A fitted model's guesses for materials that may not exist (not calculations):

According to ML-DFT-r2SCAN, orthorhombic B5C2N7Na2Si3 in No. 20 has an atomisation energy per atom of 6.1 eV/atom. According to ML-r2SCAN + spin-orbit coupling, MgGa2SiN4 in I-42m has a spin-splitting energy ΔE (VB) of 0.1 meV. At the ML-DFT-r2SCAN level, Ba2Pd2Si in Fdd2 shows a C33 of 73 GPa. At the ML-r2SCAN+rVV10 level, Sr4SeTe3 in P4/mmm shows an in-plane (ab) electron effective mass of 0.4 m_0. At the ML-DFT-r2SCAN level, rhombohedral Rh7Te in No. 148 (remark: probably metallic, and in good metals electrons carry most of the heat) shows a minimum lattice thermal conductivity κ_min of 1.0 W/mK. According to ML-DFT-r2SCAN, the (210) surface of SmRhMg in Pnma has a mean of the two principal surface stresses (tension positive) of 0.9 N/m. According to ML-DFT-r2SCAN, trigonal BiO9V3 in No. 147 has an ε_0 − ε_∞ of 14. According to ML-r2SCAN+rVV10, the (110) surface of C8H14N2O9Zn in C2/c (from the bulk band edges) has an electron affinity χ of 2.6 eV.